compound & space group & theory & estimated least direct gap with spin-orbit coupling [eV] \\
\hline
Al$_{4}$SnSe$_{7}$ & #7 & ML-r2SCAN+rVV10 & 2.88 \\